Estimates for ideal, clean interfaces

Compound  Functional  Remark  Work of separation [J/m²]
AgMg(110) on fluorite-type NiSi2(110)  surrogate r²SCAN+rVV10  this method has passed no lab check, and failed one on pairs that react  1.97
Fm-3m Au(100) on a P-4m2 AlInAs2(001) [zincblende (100)] substrate  surrogate r²SCAN+rVV10  this method failed a lab check: work of separation  1.48
Pbam Ti9Se2(010) on P63/mmc Hf(10-10)  surrogate r²SCAN+rVV10  -  2.96
Cmcm HfGe2(021) on a Fm-3m Pd(111) substrate  surrogate r²SCAN+rVV10  -  3.52
P63/mmc Ti3Al(0001) on a Pm-3m HoRh(111) substrate  surrogate r²SCAN+rVV10  -  3.68
Fm-3m HfO2(111) on an I-42d MgGeAs2(100) substrate  surrogate r²SCAN+rVV10  -  0.95
P4/mmm NbIr(100) on F-43m InSb(110)  surrogate r²SCAN+rVV10  this method failed a lab check: work of separation  2.55
I41/amd Mo2N(101) on Pm-3m ZrIr3(100)  surrogate r²SCAN+rVV10  -  5.73